Task: estimate the ML-r2SCAN+rVV10 shifted to the HSE06 gap result for Ba3 Hf1 Te5 (I4/mcm, #140).
Answer: estimated onset above band gap 0.355 eV

Task: estimate the ML-r2SCAN+rVV10 shifted to the HSE06 gap result for Sr6SbP3 (P21/m).
Answer: estimated onset above band gap 0.212 eV

Task: estimate the ML-r2SCAN+rVV10 shifted to the HSE06 gap result for Bi3 In1 O6 (R3m, #160).
Answer: estimated onset above band gap 0.314 eV

Q: What does ML-r2SCAN+rVV10 shifted to the HSE06 gap give for As1 Br6 Cs1 Sn1 (P312, #149)?
A: The estimated onset above band gap is 0.115 eV.